{"compound": "a-W22.7Ti3.1O74.2", "method": "ML-r2SCAN", "remark": "a learned potential made the glass", "static dielectric constant": 12.8}
{"compound": "amorphous gallium-selenium-sulfur (11 at.% Ga, 59 at.% Se and 30 at.% S)", "method": "ML-r2SCAN", "remark": "a learned potential made the glass", "static dielectric constant": 8.3}
{"compound": "amorphous Bi69Na31 oxide", "method": "ML-r2SCAN", "remark": "a learned potential made the glass", "static dielectric constant": 18.9}
{"compound": "amorphous Ge50Ca21Ti17Co12 oxide", "method": "ML-r2SCAN", "remark": "a learned potential made the glass", "static dielectric constant": 11.1}
{"compound": "amorphous Mg54Ta32P14 oxide", "method": "ML-r2SCAN", "remark": "a learned potential made the glass", "static dielectric constant": 12.0}
{"compound": "a-Zr21.2Te8.2Al4.8O65.9", "method": "ML-r2SCAN", "remark": "a learned potential made the glass", "static dielectric constant": 19.1}
{"compound": "a-Al35.4B5.3O55.7N3.6", "method": "ML-r2SCAN", "remark": "a learned potential made the glass", "static dielectric constant": 8.0}
{"compound": "a-Te24.6Mg5.8La5.8O63.8", "method": "ML-r2SCAN", "remark": "a learned potential made the glass", "static dielectric constant": 17.8}